# Predictions of a model fitted to DFT for possibly hypothetical materials

With ML-r2SCAN meta-GGA, we obtain for orthorhombic titanium gold phosphide (Ti5Au2P2) (Cmce) an Im ε_inter at ħω = 0.5 eV of 69.

With ML-r2SCAN meta-GGA, we obtain for La2NiRuSi2 (P-4m2) an Im ε_inter at ħω = 0.5 eV of 38.1.

With ML-r2SCAN meta-GGA, we obtain for tetragonal Ni-Be-Pb compound Ni2BePb (P4/nmm) an Im ε_inter at ħω = 0.5 eV of 56.

With ML-r2SCAN meta-GGA, we obtain for monoclinic AuHf8N4S3 (C2/m) an Im ε_inter at ħω = 0.5 eV of 59.

Calculations on tetragonal calcium indium arsenide (CaInAs) (P4/nmm) with ML-r2SCAN+rVV10 yield an Im ε_inter at ħω = 0.5 eV of 7.5.

Calculations on cubic C3MnN3Rb (Fm-3m) with ML-r2SCAN meta-GGA yield an Im ε_inter at ħω = 0.5 eV of 2.50.

With ML-r2SCAN meta-GGA, we obtain for Hf2RhPd (Amm2) an Im ε_inter at ħω = 0.5 eV of 65.

Calculations on tetragonal As8Hf2P4Y9Zr4 (P4/mmm) with ML-r2SCAN+rVV10 yield an Im ε_inter at ħω = 0.5 eV of 38.3.

Calculations on CaIr10Al2 (Fmmm) with ML-r2SCAN meta-GGA yield an Im ε_inter at ħω = 0.5 eV of 103.

Calculations on SnNi2Al2 (I4/mmm) with ML-r2SCAN meta-GGA yield an Im ε_inter at ħω = 0.5 eV of 45.1.

With ML-r2SCAN meta-GGA, we obtain for Mg3Al2 (R-3c) an Im ε_inter at ħω = 0.5 eV of 121.

With ML-r2SCAN meta-GGA, we obtain for tetragonal Ta-Rh-Zn compound Ta4Rh5Zn (P4/mmm) an Im ε_inter at ħω = 0.5 eV of 57.

With ML-r2SCAN meta-GGA, we obtain for trigonal La-In-Pd compound La2InPd9 (P-3m1) an Im ε_inter at ħω = 0.5 eV of 43.4.

With ML-r2SCAN meta-GGA, we obtain for orthorhombic IrNiSiSn (Pmm2) an Im ε_inter at ħω = 0.5 eV of 27.2.

Calculations on Li3Zn12GaCu5Ni2 (I-43m) with ML-r2SCAN meta-GGA yield an Im ε_inter at ħω = 0.5 eV of 109.

Calculations on rhombohedral Ta-Fe compound Ta6Fe (R-3) with ML-r2SCAN meta-GGA yield an Im ε_inter at ħω = 0.5 eV of 112.